Surrogate-model predictions

Compound  Symmetry  Functional  Predicted minimum direct band gap [eV]
KNaMnO$_{2}$  C2/m  ML-HSE06  2.50
EuHfGeO$_{5}$  C2/c  ML-HSE06  1.92
NiTe7S8O32  P21/c  ML-HSE06  4.08
RbPuH2Br8  Cm  ML-HSE06  1.59
Ra3CaGe2O8  P-3m1  ML-HSE06  5.66
LaLu7Al24O48  C2  ML-HSE06  6.21
CsKNpF$_{6}$  P$\bar{3}$1c  ML-r2SCAN+U  2.88
LaLiSe2  Fd-3m, No. 227  ML-HSE06+D3  2.61
BiBa3Sr6Ce3AuTe12  P1  ML-HSE06  1.63
RbNaTlAs  R3m  ML-r2SCAN+rVV10  0.93
C$_{16}$H$_{26}$N$_{2}$Te$_{7}$  P1  ML-r2SCAN+rVV10  1.22
TaBaF7  P2_1/m, No. 11  ML-r2SCAN0  9.08